Machine-learning estimates for real and hypothetical materials (not first-principles results):

Cs3K2AgSb2 in No. 166 by ML-r2SCAN and r2SCAN+rVV10 => wavenumber of the highest-lying longitudinal polar phonon 177 cm⁻¹
ZnMn4Se5 in I4/m by ML-r2SCAN => Young modulus 96 GPa